Surrogate-model predictions

Calculations on Fe2B(101) [I4/mcm] deposited on TaNi3(001) [Pmmn] with ML-predicted r2SCAN+rVV10 yield an ideal work of separation (W_sep) of 4.3 J/m².

With ML-predicted r2SCAN+rVV10, we obtain for AlGaN2(010) [Pmc2_1] [wurtzite (10-10)] deposited on RbDyS2(0001) [R-3m] an ideal work of separation (W_sep) of 0.32 J/m².

Calculations on W5Si3(101) covered by CuPd(110) with ML-predicted r2SCAN+rVV10 (remark: this method has passed no lab check, and failed one on pairs that react) yield a separation work of 3.89 J/m².

With ML-predicted r2SCAN+rVV10, we obtain for F-43m YPtSb(100) on I-42m Ag2BaGeS4(001) an ideal work of separation (W_sep) of 1.23 J/m².

With ML-predicted r2SCAN+rVV10, we obtain for Ag3Sn(100) [Pmmn] deposited on AgGaS2(110) [I-42d] (remark: this method failed a lab check: work of separation) an ideal work of separation (W_sep) of 0.79 J/m².

With ML-predicted r2SCAN+rVV10, we obtain for I4/mmm TiGa3(001) on Pnma YScO3(100) (remark: this method failed a lab check: work of separation) an ideal work of separation (W_sep) of 1.62 J/m².

With ML-predicted r2SCAN+rVV10, we obtain for DyH2(110) [Fm-3m] deposited on TmIn3(110) [Pm-3m] an ideal work of separation (W_sep) of 1.51 J/m².

Calculations on I-43d Y2C3(110) on Pm-3m ThRh3(110) with ML-predicted r2SCAN+rVV10 yield an ideal work of separation (W_sep) of 3.65 J/m².